Neural-network predictions for known or invented materials (not calculations)

ML-r2SCAN+rVV10 predicts that amorphous Ta2O5-HfO2-SiO2 (34.4 mol% SiO2 and 22.7 mol% Ta2O5, balance HfO2) (remark: a learned potential made the glass) has a Young's modulus of 91 GPa.
ML-r2SCAN predicts that amorphous Ni81Mo13P6 (remark: a learned potential made the glass; the modulus is about 15% above a fully relaxed glass's) has a Young's modulus of 134 GPa.
ML-r2SCAN+rVV10 gives amorphous S36Sb38Se26 (remark: a learned potential made the glass) a Young's modulus of 19.9 GPa.
ML-r2SCAN+rVV10 predicts that amorphous Si0.83Sc0.12Sr0.05OxNy (N/(N+O) = 0.62) (remark: a learned potential made the glass) has a Young's modulus of 163 GPa.
ML-r2SCAN+rVV10 predicts that amorphous Y2O3-La2O3-SiO2-P2O5 (30.5 mol% SiO2, 18.6 mol% La2O3 and 15.3 mol% P2O5, balance Y2O3) (remark: a learned potential made the glass) has a Young's modulus of 85 GPa.
ML-r2SCAN predicts that amorphous Fe58B21P21 (remark: a learned potential made the glass; the modulus is about 15% above a fully relaxed glass's) has a Young's modulus of 174 GPa.
ML-r2SCAN+rVV10 gives amorphous SiO2-Al2O3-Y2O3 (27.8 mol% Al2O3 and 11.1 mol% Y2O3, balance SiO2) (remark: a learned potential made the glass) a Young's modulus of 95 GPa.
ML-r2SCAN+rVV10 predicts that amorphous Zn0.45Ga0.44In0.11O1.275 (remark: a learned potential made the glass) has a Young's modulus of 100 GPa.
ML-r2SCAN+rVV10 gives amorphous Al72Ga28 oxide (remark: a learned potential made the glass) a Young's modulus of 149 GPa.
ML-r2SCAN+rVV10 predicts that amorphous Al43As23Ge34 (remark: a learned potential made the glass) has a Young's modulus of 79 GPa.
ML-r2SCAN+rVV10 predicts that amorphous Si0.52Al0.48OxNy (N/(N+O) = 0.24) (remark: a learned potential made the glass) has a Young's modulus of 140 GPa.
ML-r2SCAN+rVV10 gives amorphous Sn0.85In0.15O1.925 (remark: a learned potential made the glass) a Young's modulus of 126 GPa.